Task: estimate the ML-r2SCAN+rVV10 result for ZnBe2Te3 [P3m1].
Answer: effective hole mass 0.47 m₀